Calculated results with some random noise added

Formula  Space group  Case  Functional  Remark  Result
theta-Al2O3  C2/m  Hf on Al's site next to N on O's site  approximate HSE06  the host may rearrange around Hf_Al–N_O(+3)  pair binding energy ((Hf_Al-N_O)••• formed from Hf_Al• + N_O••, positive means attraction) -1.51 eV
4H-SiC  P63mc  Sc on Si's site next to interstitial H  approximate HSE06  -  pair binding energy (Fermi energy at mid-gap, positive means attraction) 1.81 eV
silicon-I  -  substitutional P impurity complexed with an O interstitial  approximate HSE06  -  pair binding energy (Fermi energy at the conduction band edge, positive means attraction) 0.12 eV
HfO2  Pca21  C on O's site next to Si on Hf's site  approximate HSE06  -  pair binding energy ((C_O-Si_Hf)• formed from C_O• + Si_Hf×, positive means attraction) 2.44 eV